{"formula": "Cs2Hf3O6(O2)", "sg": "#12", "xc": "ML-HSEsol", "predicted band-gap energy [eV]": 4.0}
{"formula": "K2PtSe2", "sg": "#71", "xc": "ML-G0W0 with spin-orbit coupling", "predicted band-gap energy [eV]": 2.3}
{"formula": "HfFe5P", "sg": "#123", "xc": "ML-hybrid DFT (HSE06)", "predicted band-gap energy [eV]": 0.0}
{"formula": "Sc2HgSe", "sg": "R3m", "xc": "ML-hybrid DFT (HSE06)", "predicted band-gap energy [eV]": 0.0}